Learned estimates of DFT results for materials that may not exist (not calculations).

LaZn₅Mg₇ in No. 44
functional: ML-r2SCAN
plasma energy: 4.40 eV